the In<sub>0.125</sub>Al<sub>0.875</sub>As<sub>0.8125</sub>Sb<sub>0.1875</sub>/Al<sub>0.75</sub>Ga<sub>0.25</sub>As<sub>0.1875</sub>Sb<sub>0.8125</sub> heterojunction, coherently strained to (001)-oriented GaP<sub>0.375</sub>Sb<sub>0.625</sub> was studied in ML-HSE06+SOC (remark: this method failed a lab check), where its valence band offset ΔE<sub>v</sub> (positive if lower in the second layer) equals -0.7 eV.

the InP/Al<sub>x</sub>Ga<sub>1−x</sub>As (x = 0.5) heterojunction, coherently strained to (001)-oriented Si<sub>0.53125</sub>Ge<sub>0.46875</sub> was studied in ML-HSE06+SOC (remark: this method failed a lab check), where its conduction band offset ΔE<sub>c</sub> (positive if lower in the first layer) equals 0.5 eV.

Within ML-r2SCAN meta-GGA, Mn at infinite dilution in Sn (elemental tin) in I4<sub>1</sub>/amd is found to have an enthalpy of solution from the pure element of 0.5 eV.

Within ML-r2SCAN+rVV10 with HSE06 band edges, a film of YAg(111) on CdCN<sub>2</sub>(01-12) (remark: this method failed a lab check) is found to have a Schottky barrier height for electrons of 1.3 eV.

the B-ended aluminium diboride-structured ScB<sub>2</sub>(11−21)/Pt(001) interface was studied in ML-r2SCAN+rVV10 (remark: this method failed a lab check), where its work of separation (WoS) equals 4.9 J m-2.

Within ML-r2SCAN+rVV10, Pm-3m MgPd(111) on R3m MoS2(0001) (remark: this method failed a lab check) is found to have a work of interfacial separation of 1.0 J m-2.

Within ML-r2SCAN meta-GGA, the (100) surface of Si5F4C4 in Pmn21 is found to have a γ<sub>surf</sub> of 0.3 J m-2.

Within ML-HSE06+SOC, the In<sub>0.625</sub>Al<sub>0.0625</sub>Ga<sub>0.3125</sub>As/In<sub>x</sub>Ga<sub>1−x</sub>Sb (x = 0.3125) heterojunction, coherently strained to (001)-oriented InP (remark: this method failed a lab check) is found to have a conduction band offset ΔE<sub>c</sub> (positive if lower in the first layer) of 0.7 eV.

Tl2CePa2S6 in C2/m was studied in ML-HSE06 hybrid DFT, where its predicted band-gap energy equals 0.3 eV.

Within an ML model of the study of adsorption in HSE06 (starting from r2SCAN's structures), the YFe<sub>6</sub>Co<sub>3</sub>NiB<sub>8</sub>(001) surface in P2<sub>1</sub>/m is found to have a chlorine adsorption energy calculated with the HSE06 hybrid functional of -2.1 eV.

Within ML-r2SCAN+rVV10, the LaFe<sub>3</sub>Si<sub>2</sub>(20-21) surface in P6<sub>3</sub>/mmc is found to have a γ<sub>surf</sub> of 1.8 J m-2.

K<sub>2</sub>ZnGe<sub>2</sub>Se<sub>6</sub> in P4/ncc was studied in ML-r2SCAN+rVV10, where its formation energy equals -0.8 eV per atom.